In0.375Ga0.625As0.8125Sb0.1875/InAs on GaSb(001) | ML-HSE06+SOC (remark: this method failed a lab check) | valence-band edge of In0.375Ga0.625As0.8125Sb0.1875 above that of InAs: 0.3 eV
interface of Ge with Ge0.0625Si0.9375 on a (001) GaAs substrate | ML-HSE06+SOC (remark: this method failed a lab check) | valence-band edge of Ge above that of Si0.9375Ge0.0625: 0.6 eV
interface of Mg0.125Zn0.875Se with Al0.9375In0.0625As on a (001) GaAs substrate | ML-HSE06+SOC (remark: this method failed a lab check) | valence-band edge of Zn0.875Mg0.125Se above that of In0.0625Al0.9375As: -0.6 eV
interface of AlSb0.1875P0.8125 with Al0.4375In0.5625As on a (001) GaAs substrate | ML-HSE06+SOC (remark: this method failed a lab check) | valence-band edge of AlP0.8125Sb0.1875 above that of In0.5625Al0.4375As: -0.4 eV
interface of ZnSe0.875S0.125 with ZnTe0.125Se0.875 on a (001) Hg0.5625Mg0.4375S substrate | ML-HSE06+SOC (remark: this method failed a lab check) | valence-band edge of ZnS0.125Se0.875 above that of ZnSe0.875Te0.125: -0.2 eV
interface of AlP0.25As0.75 with InP on a (001) In0.375Al0.625As substrate | ML-HSE06+SOC (remark: this method failed a lab check) | valence-band edge of AlAs0.75P0.25 above that of InP: -0.1 eV
interface of Hg0.25Zn0.25Mg0.5S with Ge0.25Si0.75 on a (001) Si0.5Ge0.5 substrate | ML-HSE06+SOC (remark: this method failed a lab check) | valence-band edge of Hg0.25Zn0.25Mg0.5S above that of Si0.75Ge0.25: -1.5 eV
GaSb/In0.3125Al0.6875As0.875Sb0.125 on GaSb(110) | ML-HSE06+SOC (remark: this method failed a lab check) | valence-band edge of GaSb above that of In0.3125Al0.6875As0.875Sb0.125: 0.6 eV
interface of Si0.65625Ge0.21875Sn0.125 with Ge on a (001) Si0.34375Ge0.65625 substrate | ML-HSE06+SOC (remark: this method failed a lab check) | valence-band edge of Si0.65625Ge0.21875Sn0.125 above that of Ge: -0.4 eV
interface of In0.0625Al0.9375As0.0625P0.9375 with In0.0625Al0.9375As0.3125P0.6875 on a (001) Si0.5Ge0.5 substrate | ML-HSE06+SOC (remark: this method failed a lab check) | valence-band edge of In0.0625Al0.9375As0.0625P0.9375 above that of In0.0625Al0.9375As0.3125P0.6875: -0.1 eV
interface of Ga0.625Al0.375P with Al0.25In0.75P on a (001) InP substrate | ML-HSE06+SOC (remark: this method failed a lab check) | valence-band edge of Al0.375Ga0.625P above that of In0.75Al0.25P: 0.3 eV
Hg0.1875Cd0.8125S/GaAs0.4375P0.5625 on AlAs(001) | ML-HSE06+SOC (remark: this method failed a lab check) | valence-band edge of Hg0.1875Cd0.8125S above that of GaAs0.4375P0.5625: -1.0 eV
interface of Hg0.0625Cd0.0625Mg0.875S with MgS on a (001) GaAs substrate | ML-HSE06+SOC (remark: this method failed a lab check) | valence-band edge of Hg0.0625Cd0.0625Mg0.875S above that of MgS: 0.3 eV
interface of Si with Si on a (001) Si0.25Ge0.75 substrate | ML-HSE06+SOC (remark: this method failed a lab check) | valence-band edge of the first layer above that of the second layer: 0.0 eV
interface of Al0.0625Ga0.9375As0.8125P0.1875 with GaP0.875As0.125 on a (001) GaAs substrate | ML-HSE06+SOC (remark: this method failed a lab check) | valence-band edge of Al0.0625Ga0.9375As0.8125P0.1875 above that of GaAs0.125P0.875: 0.1 eV
interface of Al0.125Ga0.875As0.375Sb0.625 with InAs on a (110) Si0.25Ge0.75 substrate | ML-HSE06+SOC (remark: this method failed a lab check) | valence-band edge of Al0.125Ga0.875As0.375Sb0.625 above that of InAs: 0.3 eV